A fitted model's guesses for real and hypothetical materials.

P4/mmm MnAl(101) on R3c LiNbO3(11-20) / ML-r2SCAN+rVV10 / minimum atom–atom distance between film and substrate 1.82 Å
cubic La2Hf2O7(110)/bcc W(110) junction / ML-r2SCAN+rVV10 / minimum atom–atom distance between film and substrate 1.98 Å
Pm-3m TiTc(110) on Fm-3m Rb2Se(110) / ML-r2SCAN+rVV10 / minimum atom–atom distance between film and substrate 2.59 Å
hexagonal Nb2AlC(0001)/cubic GeTe(100) junction / ML-r2SCAN+rVV10 / minimum atom–atom distance between film and substrate 2.62 Å